These calculated values have been blurred a little, so none is exact

approximate DFT (r2SCAN) predicts that Br migration by the interstitial mechanism in BeO in P63mc (wurtzite, charge +1) has a barrier to migration along the (0 0 1) plane of 2.05 eV.
approximate hybrid DFT (HSE06) gives a hydrogen–hydrogen defect pair (H_i–H_i) in CaF2 in No. 225 a pairing energy for neutral pair from neutral constituents (positive means attraction) of 4.32 eV.
approximate hybrid DFT (HSE06) predicts that an aluminum–fluorine defect pair (Al_Zr–F_i) in monoclinic ZrO2 (remark: Al_Zr–F_i(0) can rearrange into a lower defect; Al_Zr–F_i can rearrange into a lower defect) has a (0/2-) level's depth below the conduction band minimum of 3.41 eV.
approximate hybrid DFT (HSE06) gives a boron–nitrogen defect pair (B_C–N_C) in diamond (C) a pairing energy for B_C′ + N_C^{•} ⇌ (B_C-N_C)^{×} (positive means attraction) of 2.9 eV.
approximate hybrid DFT (HSE06) gives N on O's site next to Si on Ga's site in beta-Ga2O3 in C2/m a pairing energy for N_O^{×} + Si_Ga^{•} ⇌ (N_O-Si_Ga)^{•} (positive means attraction) of -0.29 eV.
approximate hybrid DFT (HSE06) gives a hydrogen–nitrogen defect pair (H_i–N_i) in wurtzite AlN in No. 186 a pairing energy for H_i^{•} + N_i′ ⇌ (H_i-N_i)^{×} (positive means attraction) of 2.38 eV.
approximate hybrid DFT (HSE06) gives a carbon–titanium defect pair (C_O–Ti_Hf) in HfZrO4 in No. 7 (ordered alloy phase) (remark: some electrons of C_O–Ti_Hf(-3) may be the host's own) a pairing energy for C_O′′ + Ti_Hf′ ⇌ (C_O-Ti_Hf)′′′ (positive means attraction) of -0.77 eV.
approximate hybrid DFT (HSE06) gives Au migration by the interstitial mechanism in In2O3 in Ia-3 (bixbyite, charge +3) a ΔEm for 3D migration of 1.5 eV.
approximate DFT (r2SCAN) predicts that Hf migration by the interstitial mechanism in YF3 in Pnma (orthorhombic, charge +2) (remark: At the highest saddle the closed shell isn't the lowest electronic state) has a [0 1 0] migration barrier of 1.42 eV.
approximate hybrid DFT (HSE06) gives tungsten on the hafnium site in ferroelectric orthorhombic HfO2 a (0/-) level relative to the valence band maximum of 4.38 eV.
approximate hybrid DFT (HSE06) gives a tellurium–vacancy defect pair (Te_P–V_P) in zinc blende GaP in No. 216 (remark: Te_P–v_P can rearrange into a lower defect; v_P can rearrange into a lower defect) a pairing energy for p-type limit, EF = Ev (positive means attraction) of -0.18 eV.
approximate hybrid DFT (HSE06) predicts that interstitial ruthenium (Ru_i) diffusion in zinc blende AlAs in No. 216 (doubly positive) (remark: At the highest saddle the closed shell isn't the lowest electronic state; If the spin changes on the way, to 2 unpaired electrons, the barrier in r2SCAN in the smaller cell could be as low as 2.23 eV; If the spin changes on the way, to 4 unpaired electrons, the barrier in r2SCAN could be as low as 2.14 eV; If the spin changes on the way, to 4 unpaired electrons, the barrier in HSE06 could be as low as 2.14 eV) has a ΔEm for 3D migration of 2.8 eV.